Estimates from a network trained on simulations for known or invented materials:

We ran ML-r²SCAN on amorphous Sn₀.₅₅Ga₀.₃₂Si₀.₁₃O₁.₈₄ (remark: a learned potential made the glass) and found that its static relative permittivity εr is 12.3.

When the junction between In₀.₀₆₂₅Al₀.₆₈₇₅Ga₀.₂₅Sb and Al₀.₃₁₂₅Ga₀.₆₈₇₅As₀.₅Sb₀.₅ grown on InP(001) is calculated with ML-HSE06 + spin-orbit coupling (remark: this method failed a lab check), the CBO (Al₀.₃₁₂₅Ga₀.₆₈₇₅As₀.₅Sb₀.₅ relative to In₀.₀₆₂₅Al₀.₆₈₇₅Ga₀.₂₅Sb) is -0.11 eV.

When a vacancy on the Ta sublattice in Ta₈Zn₁₄GeN₂₄ [#216] (Δμ at the growth limit of lowest defect ΔHf) is calculated with ML-r2SCAN with HSE06 band edges (remark: further charges may be stable), the formation energy with the Fermi level at midgap is 6.08 eV.

We ran ML-r2SCAN with HSE06 band edges on the InP(110)–VH₂ interface (remark: this method failed a lab check) and found that its Schottky barrier height for electrons is 0.16 eV.

We ran ML-HSE06 on Lu₃Co₃Cu₂B₂Te₄O₃ [#20] (remark: without LO-TO splitting) and found that its highest-frequency Γ mode without LO–TO splitting is 1100 cm-1.

We ran ML-r²SCAN on HgGeTeO₆ [#163] and found that its electron effective mass is 0.238 mₑ.

When Li₃Cu₃TeAs₈ [#139] is calculated with ML-r2SCAN+rVV10, the G-modulus is 24.7 GPa.

When P212121 GeF2(100) on P31c Ge3N4(10-10) is calculated with ML-r2SCAN+rVV10 (remark: this method failed a lab check), the ideal work of separation is 1.40 J/m2.